# A fitted model's guesses for possibly hypothetical materials (not simulated directly)

Calculations on a (100)-oriented surface of CaAsSn2 [P-1] with ML-r2SCAN yield an electron work function of 3.9 eV.
With ML-r2SCAN+rVV10 with HSE06 band edges, we obtain for ZrPtGe (100)/LaOF (101) (remark: this method failed a lab check) an electron injection barrier of 2.0 eV.
With ML-DD-RSH-CAM with spin-orbit coupling, we obtain for Al4SbSiTe3 [C2/m] an estimated energy gap of 1.5 eV.
Calculations on Cr2Ta5C5 [I4/mmm] with ML-r2SCAN yield a rigidity modulus of 183 GPa.
With ML-r2SCAN, we obtain for Sc4Fe2NiBe [R-3m] a rigidity modulus of 44 GPa.
With ML-r2SCAN+rVV10 with HSE06 band edges, we obtain for ThIr5 (0001)/InSbS3 (001) (remark: this method failed a lab check) an electron injection barrier of 0.5 eV.
With ML-r2SCAN, we obtain for MoO3 (molybdic anhydride) [P4/nmm] a r2SCAN-calculated ε_inf of 6.8.
With ML-r2SCAN+rVV10, we obtain for the (001) surface of Np3IO8 [C2/m] an E_vac − E_VBM of 5.9 eV.